Estimated by a model fitted to DFT

At the surrogate HSE06 level, a pair made of hydrogen at an interstitial site and a native nitrogen interstitial in AlN (remark: shallow levels aren't counted) shows a (2-/4-) defect level above the top of the valence band of 5.58 eV.
According to ML-predicted HSE06, a pair made of an arsenic substitutional on silicon and a niobium substitutional on silicon in 4H-SiC [P6$_3$mc] (remark: shallow levels aren't counted) has a (2+/+) defect level above the top of the valence band of 1.31 eV.
At the ML-predicted HSE06 level, a vacancy of O next to interstitial Ni in monoclinic ZrO2 [P21/c] (remark: shallow levels aren't counted) shows a (4+/3+) defect level above the top of the valence band of 1.77 eV.
According to estimated HSE06, a pair made of a substitutional selenium atom and iron at an interstitial site in Si (remark: shallow levels aren't counted) has a (+/0) defect level above the top of the valence band of 0.76 eV.
According to estimated HSE06, a pair made of a hafnium substitutional on aluminum and a scandium substitutional on aluminum in theta-Al$_2$O$_3$ (remark: shallow levels aren't counted) has a (+/0) defect level above the top of the valence band of 5.39 eV.
According to estimated HSE06, a pair made of carbon at an interstitial site and potassium at an interstitial site in h-BN [P6$_3$/mmc] (remark: shallow levels aren't counted) has a (2+/+) defect level above the top of the valence band of 0.58 eV.
According to surrogate HSE06, a pair made of a hafnium substitutional on titanium and a magnesium substitutional on titanium in anatase TiO$_2$ (remark: shallow levels aren't counted) has a (+/0) defect level above the top of the valence band of 0.8 eV.
According to ML-HSE06, a pair made of a zirconium substitutional on silicon and a vacancy on the silicon sublattice in zinc blende SiGe [F-43m] (ordered alloy phase) (remark: shallow levels aren't counted) has a (2-/3-) defect level above the top of the valence band of 1.08 eV.
At the ML-estimated HSE06 level, a pair made of a beryllium substitutional on germanium and a hafnium substitutional on germanium in hexagonal GeO$_2$ (remark: shallow levels aren't counted) shows a (+/0) defect level above the top of the valence band of 0.79 eV.
At the ML-estimated HSE06 level, Cu on Ge's site next to Sn on Ge's site in diamond-cubic Ge [Fd-3m] (remark: shallow levels aren't counted) shows a (-/3-) defect level above the top of the valence band of 0.69 eV.
At the ML-HSE06 level, a pair made of a rhenium substitutional on gallium and copper at an interstitial site in monoclinic Ga$_2$O$_3$ (remark: shallow levels aren't counted) shows a (4+/3+) defect level above the top of the valence band of 1.17 eV.
According to surrogate HSE06, a pair made of beryllium at an interstitial site and hydrogen at an interstitial site in zircon-type ZrSiO$_4$ (remark: shallow levels aren't counted) has a (+/-) defect level above the top of the valence band of 5.71 eV.
According to estimated HSE06, a pair made of a sulfur substitutional on oxygen and a native oxygen interstitial in MgO (remark: shallow levels aren't counted) has a (2+/0) defect level above the top of the valence band of 1.37 eV.
According to surrogate HSE06, a pair made of a germanium substitutional on silicon and iron at an interstitial site in α-quartz SiO$_2$ [P3$_2$21] (remark: shallow levels aren't counted) has a (+/0) defect level above the top of the valence band of 4.03 eV.
At the estimated HSE06 level, a pair made of a zirconium substitutional on tin and nitrogen at an interstitial site in α-SnO (remark: shallow levels aren't counted) shows a (+/-) defect level above the top of the valence band of 0.33 eV.
According to ML-predicted HSE06, a pair made of a selenium substitutional on oxygen and cobalt at an interstitial site in polar orthorhombic HfO$_2$ [Pca2$_1$] (remark: shallow levels aren't counted) has a (7+/5+) defect level above the top of the valence band of 0.51 eV.